{"formula": "trigonal Si₃N₄ (10-10) on an orthorhombic Ba₂ZnAs₂ (010) substrate", "xc": "ML-r2SCAN+rVV10 with HSE06 band edges", "valence offset (film less substrate) [eV]": -2.17}
{"formula": "TaMgHfOx glass (Ta:Mg:Hf = 88:8:4)", "xc": "ML-r2SCAN with HSE06's shift", "remark": "a learned potential made the glass; this method failed a lab check", "estimated Tauc gap [eV]": 4.69}
{"formula": "(0 0 1) Cu1 Pt2 Zr1 surface", "sg": "#59", "xc": "ML-r2SCAN", "work function [eV]": 4.77}
{"formula": "Co", "sg": "#225", "case": "dilute Ca impurity", "xc": "ML-r2SCAN", "heat of solution from its element [eV]": 2.80}
{"formula": "a-ZrO₂–HfLa interface", "xc": "ML-r2SCAN", "remark": "a learned potential made the glass", "unrelaxed work of separation [J/m²]": 3.64}
{"formula": "amorphous Ge0.9Dy0.1O1.95 on Si", "xc": "ML-r2SCAN with hybrid band edges", "remark": "a learned potential made the glass; this method failed a lab check; 4f levels left out", "electron barrier [eV]": 0.58}
{"formula": "TaGeSiOx glass (Ta:Ge:Si = 76:17:7)", "xc": "ML-r2SCAN with HSE06's shift", "remark": "a learned potential made the glass; this method failed a lab check", "estimated Tauc gap [eV]": 4.82}
{"formula": "(11-20) Au6 Ra2 Sb1 surface", "sg": "#147", "xc": "ML-r2SCAN", "work function [eV]": 3.60}
{"formula": "amorphous Si75Zr20Cu5 oxynitride with 35% N", "xc": "ML-r2SCAN+rVV10", "remark": "a learned potential made the glass", "Young's modulus [GPa]": 122}
{"formula": "Cu1 In1 Ru2 Sc4", "sg": "#166", "xc": "ML-r2SCAN", "plasma frequency [eV]": 4.12}
{"formula": "Mg1 Ni1 Tb1", "sg": "#63", "xc": "ML-r2SCAN", "plasma frequency [eV]": 4.30}
{"formula": "amorphous Sc70Sb30 oxide", "xc": "an ML model of a learned potential", "density [g/cm³]": 4.18}